Output of a DFT surrogate for known or invented materials.

formula & space group & functional & result \\
\hline
K₃NaZnP₁₄ & No. 1 & ML-r2SCAN+rVV10 & hole mass 4 m_e \\
Fr₂Li₆Tl₆Sn₃Br₂₆ & No. 4 & ML-r2SCAN+rVV10 & hole mass 2.8 m_e \\
SrAgSeF & No. 129 & ML-r²SCAN & hole mass 0.9 m_e \\
La3NiAlS7 & P63 & ML-r²SCAN & hole mass 3 m_e \\
GaSeBr & No. 62 & ML-r2SCAN+rVV10 & hole mass 1.3 m_e \\
Cs₃KZn₂H₈ & No. 164 & ML-r²SCAN & hole mass 1.6 m_e \\
K₂LuInAs₄O₁₄ & No. 2 & ML-r²SCAN & hole mass 12 m_e \\
TlTiVO₅ & No. 62 & ML-r2SCAN+U & hole mass 3.1 m_e \\
TlScS3 & Pnma & ML-r2SCAN+rVV10 & hole mass 1.0 m_e \\
C10H10Br6N2O2U & P-1 & ML-r2SCAN+rVV10 & hole mass 9 m_e \\
Rb2TlGaF6 & Fm-3m & ML-r²SCAN & hole mass 1.4 m_e \\
(Mo₂H₅)₂(C₆O₄Cl₂) & No. 14 & ML-r2SCAN+rVV10 & hole mass 7 m_e \\
BaZn₃Cd₂Pb₂F₁₆ & No. 4 & ML-r²SCAN & hole mass 5 m_e \\
LaInS₃ & No. 12 & ML-r2SCAN+rVV10 & hole mass 1.1 m_e \\
YInGa5AgS10 & P-4 & ML-r2SCAN+rVV10 & hole mass 2.5 m_e \\
RaCu₂O₂ & No. 141 & ML-r²SCAN & hole mass 1.5 m_e \\
Ba₂CoGaO₅ & No. 4 & ML-r2SCAN+U & hole mass 14 m_e \\
CsHIF & No. 6 & ML-r2SCAN+rVV10 & hole mass 1.8 m_e \\
Cs₄(O₂)₆Cl & No. 204 & ML-r²SCAN & hole mass 4 m_e \\
BaNiTeO₆ & No. 149 & ML-r2SCAN+U & hole mass 6 m_e \\
Ba7Si3TcRu3O21 & C2/c & ML-r²SCAN & hole mass 13 m_e \\
YMg2Al2CuSe7 & Cmcm & ML-r²SCAN & hole mass 1.3 m_e \\
C₅H₉LiO₂ & No. 14 & ML-r2SCAN+rVV10 & hole mass 12 m_e \\
Cs₂GaBS₄ & No. 5 & ML-r2SCAN+rVV10 & hole mass 2.5 m_e \\
CsRbAuCl & No. 160 & ML-r2SCAN+rVV10, without spin-orbit coupling, averaged at 300 K, over all directions & mean hole mass 4 mₑ \\
C4H4MnS8O2 & P21/c & ML-r2SCAN+rVV10 & hole mass 9 m_e \\
Tl₂ReTcS₄ & No. 1 & ML-r2SCAN+rVV10 & hole mass 1.6 m_e \\
Ba₄SrZnW₂O₁₂ & No. 148 & ML-r2SCAN+U & hole mass 4 m_e \\
BaMn(SO₄)₂ & No. 12 & ML-r2SCAN+U & hole mass 9 m_e \\
C₁₇H₁₃Cl₂WO₄ & No. 2 & ML-r2SCAN+rVV10 & hole mass 16 m_e \\
La₂AlCrO₆ & No. 12 & ML-r2SCAN+U & hole mass 4 m_e \\
LaZr₃Cr₅AgO₂₀ & No. 82 & ML-r²SCAN & hole mass 9 m_e \\